Estimates, from a fitted model

Table. ML-estimated static dielectric constant.
Cs2RuBr3Cl2 6.3
Zn2LiMnO6 13.4
Sr2Co6Si5O18 8.0
Fe2Re3O8 14.8
KLi6VO6 8.7
Ga0.9B0.1N 10.4
Sr2NiGe2O7 9.1
BaGd2O4 (space group I4/mmm) 21.6
SO 4.35
Gd2LuPtIO6 16.0
Rb9SiAs3Se11 8.1
TmHTeS5 14.7
Tm2TaBiO7 39.0
Si0.9P0.1 12.5
NaNiAsS4 10.6
CoSrO2 12.3
RbCr2BrCl6 5.6
Ba2Ta3Cr3Dy4O20 22.8
K3CdB5Se10 7.5
LiAgSO4 8.2
CeSi6As2H8O15 5.7
Ba2InNbW0.016Mo0.004O6.06 (space group Fm-3m) 31.0
Pb0.7Cd0.3F2 23.3
PbSn0.92Ti0.08O3 77
Ca2CdGe2O7 12.5
CsAl2ClO7 5.6
BeAlHfO4(OH) 11.1
Gd6Zn5O14 16.8
Na3BeAlPt2Se8 11.1
Sr5Ta3.52Nb0.48O15 33.9
Xe0.98Ag0.02 2.34
Na5TlO4 9.3